Ba2ZnSbAs in Cmc2_1, No. 36 was studied in ML-r²SCAN+rVV10 and r²SCAN, where its hole polaron binding energy equals 13.6 meV.